# ML estimates (not simulated directly)

| Formula | Space group | Functional | ε_2 at 2 eV excluding the intraband (Drude) term |
|---|---|---|---|
| Sr2Ca3Al4Co2Au6 | P4mm, #99 | ML-DFT (r2SCAN) | 14.4 |
| MgTe2Fe5 | Immm, #71 | ML-DFT (r2SCAN) | 18.6 |
| LuHf2Zn3RhO2 | P-62m | ML-DFT (r2SCAN) | 13.4 |
| BaZn2GaAl | Imm2, #44 | ML-DFT (r2SCAN) | 19.3 |
| BaBi2Al6 | P4/mmm | ML-DFT (r2SCAN) | 31.4 |
| HfTiSnC | P-3m1, #164 | ML-DFT (r2SCAN) | 17.0 |
| Th2Ir2Si | C2/c, #15 | ML-DFT (r2SCAN) | 20.0 |
| Pd6AgAu | P4/mmm | ML-DFT (r2SCAN) | 16.2 |
| CaAg2Al2 | P4/nmm, #129 | ML-DFT (r2SCAN) | 10.4 |
| Sr2Rh4BiSb3 | P-4m2 | ML-DFT (r2SCAN) | 10.2 |
| Sc3NiSi3 | C2/m, #12 | ML-DFT (r2SCAN) | 14.9 |
| TiNb2SnSb2Pd6 | Fm-3m, #225 | ML-DFT (r2SCAN) | 20.2 |
| Zr4CuSb2 | Cmcm, #63 | ML-DFT (r2SCAN) | 15.8 |
| AlZn2GaPd2Rh2 | P4mm, #99 | ML-DFT (r2SCAN) | 14.6 |
| SrLaPt4Sn2 | P-6m2, #187 | ML-DFT (r2SCAN) | 7.9 |
| ZnInGeSb3 | Cm, #8 | ML-r2SCAN+rVV10 | 11.2 |
| Ra2Pd3Sb3 | Immm, #71 | ML-r2SCAN+rVV10 | 10.4 |
| CuGa4 | C2/m, #12 | ML-DFT (r2SCAN) | 32.3 |
| Nb2HfB2 | P4/mbm, #127 | ML-DFT (r2SCAN) | 19.9 |
| ErCu4Pt | F-43m, #216 | ML-DFT (r2SCAN) | 16.0 |
| PrAsTe | P4/nmm, #129 | ML-DFT (r2SCAN) | 3.88 |
| ThPt3Si2 | C2/m, #12 | ML-DFT (r2SCAN) | 16.1 |
| Y2Pt4Zn3Ga | P-4m2 | ML-DFT (r2SCAN) | 12.8 |
| HfZnSn2Ir2Pd6 | P4mm, #99 | ML-DFT (r2SCAN) | 23.6 |